Surrogate-model predictions

We ran surrogate HSE06 on Si at a Hf site next to interstitial Fe in polar orthorhombic HfO2 (remark: shallow levels aren't counted) and found that its -3/-4 level, VBM-referenced is 5.64 eV.
We ran ML-predicted r2SCAN on Ru migration by the interstitial mechanism in MoS2 (P63/mmc) (bulk 2H, charge +3) and found that its hopping barrier for long-range diffusion is 1.44 eV.
When the Mo-on-Ga substitution paired with Y at a site normally held by Ga at nearest-neighbour distance in β-Ga2O3 (C2/m) is calculated with ML-HSE06 (remark: shallow levels aren't counted), the +2/+1 level relative to the VBM is 2.03 eV.
When the Zn-on-Ge substitution immediately neighbouring substitutional Mg on the Ge site in rutile GeO2 (P42/mnm) is calculated with ML-estimated HSE06, the equilibrium binding energy at the conduction band's bottom is -1.63 eV.
When Bi on Ge's site next to interstitial Li in germanium is calculated with ML-predicted HSE06, the E_B (neutral) is 0.06 eV.
When the Sr_Sn-N_i complex in rutile SnO2 is calculated with surrogate HSE06 (remark: shallow levels aren't counted), the transition level above valence band (0/-1) is 2.27 eV.
When As on N's site next to interstitial Mn in wurtzite GaN is calculated with ML-predicted HSE06, the binding energy associated with As_N(0) + Mn_i(+1) → As_N–Mn_i(+1) is 0.37 eV.
We ran ML-estimated HSE06 on a nearest-neighbor pair of Ge at an In site and a F atom occupying a P site in zinc-blende InP (F-43m) (remark: shallow levels aren't counted) and found that its 0/-1 level relative to the VBM is 1.3 eV.